compound; space group; system; method; remark; result
Nb5Be2B4; Cmmm; (010) surface plane; ML-r2SCAN; -; NH3 adsorption energy (r2SCAN) -1.46 eV
Na2Mg2Zn15; R-3m; -; ML-r2SCAN; -; plasma energy 5.14 eV
glassy ZnO-doped SnO2 (16 mol% ZnO); -; -; ML-r2SCAN; a learned potential made the glass; zero-frequency dielectric constant 14.7
glassy Si0.75Al0.19Ca0.06O1.12N0.48; -; -; ML-r2SCAN; a learned potential made the glass; zero-frequency dielectric constant 6.52
Sr2FeAl3O8; P21; -; ML-r2SCAN+U; without LO-TO splitting; ω_max(Γ) 890 cm-1
Ba4Ga(CN2)N3; P1; -; ML-r2SCAN; -; hole effective mass m_p* 2.56 m_0
amorphous La51Fe36Sr13 oxide; -; -; ML-r2SCAN+rVV10; a learned potential made the glass; formation energy E_f -3.15 eV per atom
CoIrF6; Amm2; -; ML-HSE06; -; predicted band gap 1.82 eV
TmCoTi5; P4/mmm; (110) surface; ML-RPBE; -; H adsorption energy (RPBE) -0.98 eV
orthorhombic BaTiO3 (010)/cubic C (111) heterostructure; -; -; ML-r2SCAN+rVV10 with HSE06 band edges; -; valence band offset (film relative to the substrate) -1.58 eV
PbGeSe3; Pnma; -; ML-r2SCAN+rVV10; -; hole effective mass m_p* 0.87 m_0
glassy B65N35 (2.935 g/cc); -; -; ML-r2SCAN+rVV10; a learned potential made the glass; formation energy E_f -0.50 eV per atom